Estimates, from a fitted model

For each compound: ML-estimated Debye temperature Θ_D [K]; ML-estimated thermal conductivity [W/m·K]
V5Pd4: 361, 19
YMg2IrO6: 491, 4.1
BaIn5Pd: 204, 32
ErCu8.54Ga3.46: 337, 36
SbAu2: 166, 25
Cd3GaP3: 263, 2.4
HgCu2SnS2Se2 (P3_221): 216, 1.3
Co0.3Ni0.7: 465, 140
Mg2Al2S2Te3: 234, 2.4
TbSi4P12: 431, 5.0
SCuBi: 154, 1.1
TmCr4C8: 634, 9
V3P: 546, 9
Mg3Bi0.4975Sb0.8955Te0.01P0.597: 238, 1.3
Ca7Cu5Sn11: 262, 26
AlHg2: 125, 29
Er0.96Tb0.04: 188, 9
Mo5Sn0.62P2.38: 392, 9
ErMoGe2: 303, 6.5
Mo0.1W0.9: 386, 120
In4Mo3O4: 313, 5.5
Ag2Pd3Se4: 189, 1.2
Ca0.9702Sr0.0098Fe4Sb12.08: 294, 1.8
Ge2Rh2Ru3: 346, 6.3
Mo4Ga20.7S0.3: 258, 7.5
Pb1.5Bi0.5Pd: 157, 18
LuPd2P: 232, 11
TiCoAl: 499, 12
CuFe2Pd6: 304, 53
Mn3CuSn: 317, 10
PrSiNi: 263, 6.8
YbBiRh: 177, 5.7